{"formula": "Fm-3m Rh(111) on F-43m SiC(100)", "xc": "ML-r²SCAN+rVV10", "remark": "this method failed a lab check", "W_sep [J m⁻²]": 4.80}
{"formula": "cubic Li (100)/cubic ZnS (110) junction", "xc": "ML-r²SCAN+rVV10", "remark": "this method failed a lab check", "W_sep [J m⁻²]": 1.38}
{"formula": "orthorhombic BiInO3 (010)/orthorhombic Ba2PdF6 (100) junction", "xc": "ML-r²SCAN+rVV10", "remark": "this method failed a lab check", "W_sep [J m⁻²]": 1.10}
{"formula": "rhombohedral Y2C (10-14)/tetragonal K2MgH4 (001) junction", "xc": "ML-r²SCAN+rVV10", "remark": "this method failed a lab check", "W_sep [J m⁻²]": 0.40}